- KCu2NbSe4 in Ama2, boron incorporated on the selenium sublattice: ML-r²SCAN+rVV10 with HSE06 band edges (remark: further charges may be stable) transition level above valence band (0/-1) 1.0 eV